crystal; space group; theory; remark; predicted band gap [eV]
holmium gallium oxide HoGaO3; Pnma, no. 62; ML-HSE06; 4f levels left out; 5.9
LiSr3Ge5Ta3O21; Cmc21; ML-HSE06; -; 5.0